Estimated by a model fitted to DFT

Calculations on Si migration by the interstitial mechanism in ZnTe (F-43m) (zinc-blende, charge +4) with surrogate r²SCAN yield a migration barrier of 1.49 eV.
Calculations on a defect pair of a fluorine atom occupying an oxygen lattice site and a nickel atom occupying a titanium lattice site in anatase TiO2 (I41/amd, No. 141) with ML-estimated HSE06 (remark: shallow levels aren't counted) yield a charge-state transition level (+/−) referenced to the VBM of 1.46 eV.
Calculations on a defect pair of an indium atom occupying a zirconium lattice site and a tungsten atom occupying a hafnium lattice site in ordered Hf0.5Zr0.5O2 (Pc, No. 7) (atomically ordered alloy) with ML-estimated HSE06 yield a pair binding energy (neutral defects, isolated defects minus complex) of 3.07 eV.
With estimated HSE06, we obtain for a defect pair of a boron atom occupying a carbon lattice site and a hafnium atom occupying a carbon lattice site in 4H-SiC (remark: shallow levels aren't counted) a charge-state transition level (0/−) under the CBM of 1.04 eV.
With ML-HSE06, we obtain for a defect pair of a nitrogen atom occupying an oxygen lattice site and a hafnium-site vacancy in baddeleyite-type HfO2 a pair binding energy (Fermi level in the middle of the gap, isolated defects minus complex) of 0.1 eV.
Calculations on C on B's site next to Re on B's site in h-BN (P63/mmc) with surrogate HSE06 yield a pair binding energy (C_B (q = +1) + Re_B (q = +2) ⇌ (C_B-Re_B) (q = +3), isolated defects minus complex) of -1.71 eV.
With ML-estimated HSE06, we obtain for diffusion of interstitial nickel in monoclinic ZrO2 (1+ charge state) a migration barrier of 2.46 eV.
Calculations on P on Si's site next to interstitial Co in zinc-blende SiGe (F-43m) (an ordered alloy) with ML-predicted HSE06 (remark: shallow levels aren't counted) yield a charge-state transition level (2+/+) referenced to the VBM of 0.58 eV.
With estimated HSE06, we obtain for a defect pair of a phosphorus atom occupying a gallium lattice site and a silicon atom occupying an arsenic lattice site in GaAs (gallium arsenide) (remark: shallow levels aren't counted) a charge-state transition level (+/−) referenced to the VBM of 1.19 eV.
With surrogate HSE06, we obtain for diffusion of interstitial carbon in β-Ga2O3 (2+ charge state) a migration barrier of 1.42 eV.
With ML-predicted HSE06, we obtain for Se migration by the interstitial mechanism in AlAs (F-43m) (zinc-blende, charge 0) a migration barrier of 1.21 eV.
Calculations on a defect pair of a silicon atom occupying a sulfur lattice site and a zirconium atom occupying a tungsten lattice site in 2H-WS2 with surrogate HSE06 (remark: shallow levels aren't counted) yield a charge-state transition level (0/−) referenced to the VBM of 0.41 eV.
With ML-HSE06, we obtain for a defect pair of an indium-site vacancy and an interstitial lithium atom in InP (indium phosphide) a pair binding energy (Fermi level at the conduction band minimum, isolated defects minus complex) of 1.69 eV.
Calculations on a defect pair of substitutional barium and substitutional silicon in diamond (C) with ML-estimated HSE06 (remark: shallow levels aren't counted) yield a charge-state transition level (+/0) under the CBM of 4.35 eV.
With estimated HSE06, we obtain for a defect pair of a tungsten atom occupying an yttrium lattice site and interstitial oxygen in cubic Y2O3 (Ia-3, No. 206) (remark: shallow levels aren't counted) a charge-state transition level (+/0) referenced to the VBM of 3.01 eV.
With ML-predicted r²SCAN, we obtain for diffusion of interstitial arsenic in tetragonal SnO (3+ charge state) a migration barrier of 1.02 eV.
With ML-HSE06, we obtain for Cu on La's site next to a vacancy of La in rhombohedral LaAlO3 (R-3c) (remark: shallow levels aren't counted) a charge-state transition level (0/−) referenced to the VBM of 0.51 eV.
Calculations on a defect pair of a silicon atom occupying a molybdenum lattice site and a tantalum atom occupying a molybdenum lattice site in 2H-MoS2 (P63/mmc, No. 194) with ML-predicted HSE06 (remark: shallow levels aren't counted) yield a charge-state transition level (−/2−) referenced to the VBM of 0.74 eV.
With ML-predicted HSE06, we obtain for a defect pair of an aluminum atom occupying a gallium lattice site and a hafnium atom occupying a gallium lattice site in GaN (gallium nitride) a pair binding energy (Al_Ga (q = 0) + Hf_Ga (q = +1) ⇌ (Al_Ga-Hf_Ga) (q = +1), isolated defects minus complex) of 0.02 eV.
Calculations on a defect pair of a tellurium atom occupying an oxygen lattice site and an interstitial hydrogen atom in tetragonal GeO2 with ML-estimated HSE06 yield a pair binding energy (Fermi level in the middle of the gap, isolated defects minus complex) of 0.23 eV.
With ML-HSE06, we obtain for N migration by the interstitial mechanism in GaP (F-43m) (zinc-blende, charge -3) a migration barrier of 1.55 eV.
Calculations on diffusion of interstitial manganese in orthorhombic Si2N2O (1+ charge state) with surrogate r²SCAN yield a migration barrier of 0.35 eV.
Calculations on a defect pair of a beryllium atom occupying a silicon lattice site and a magnesium atom occupying a silicon lattice site in β-Si3N4 with surrogate HSE06 (remark: shallow levels aren't counted) yield a charge-state transition level (3−/4−) referenced to the VBM of 3.06 eV.
Calculations on a defect pair of a beryllium atom occupying an indium lattice site and a gallium atom occupying an indium lattice site in bixbyite In2O3 (Ia-3, No. 206) with ML-predicted HSE06 (remark: shallow levels aren't counted) yield a charge-state transition level (0/−) referenced to the VBM of 1.27 eV.
Calculations on diffusion of interstitial bismuth in wurtzite BeO (1+ charge state) with surrogate HSE06 yield a migration barrier of 1.41 eV.
With ML-estimated r²SCAN, we obtain for B migration by the interstitial mechanism in Nb (Im-3m) (bcc) a migration barrier of 0.92 eV.
With ML-HSE06, we obtain for a defect pair of an interstitial copper atom and an interstitial potassium atom in low quartz (SiO2) a pair binding energy (Fermi level in the middle of the gap, isolated defects minus complex) of -0.91 eV.
Calculations on a defect pair of a magnesium atom occupying a hafnium lattice site and an interstitial hydrogen atom in zircon-type HfSiO4 with surrogate HSE06 (remark: shallow levels aren't counted) yield a charge-state transition level (+/−) referenced to the VBM of 0.59 eV.
With estimated r²SCAN, we obtain for diffusion of interstitial bromine in zircon-type ZrSiO4 (3+ charge state) a migration barrier of 1.16 eV.
Calculations on a defect pair of a beryllium atom occupying a lanthanum lattice site and a carbon atom occupying an oxygen lattice site in hexagonal La2O3 with ML-predicted HSE06 yield a pair binding energy (neutral defects, isolated defects minus complex) of 3.61 eV.
Calculations on a defect pair of a lanthanum atom occupying a zinc lattice site and a manganese atom occupying a zinc lattice site in InGaZnO4 (indium gallium zinc oxide) (P2/m, No. 10) (atomically ordered alloy) with ML-HSE06 yield a pair binding energy (La_Zn (q = +1) + Mn_Zn (q = +2) ⇌ (La_Zn-Mn_Zn) (q = +3), isolated defects minus complex) of -0.43 eV.
With estimated HSE06, we obtain for a defect pair of an arsenic atom occupying an oxygen lattice site and an interstitial nickel atom in theta-Al2O3 (remark: shallow levels aren't counted) a charge-state transition level (0/−) referenced to the VBM of 4.4 eV.